Machine-learning estimates, not calculations

According to surrogate HSE06, N-site F neighboring B-site W in hexagonal BN (remark: shallow levels aren't counted) has a transition level ε(+/0) measured from the VBM of 3.64 eV.